Machine-learning estimates, not calculations

ML-HSE06 run on monoclinic HfO2, single Be atom replacing Hf and Na at a site normally held by Hf side by side finished: binding energy (positive if they attract) (Fermi level at the conduction band's bottom) = -0.76 eV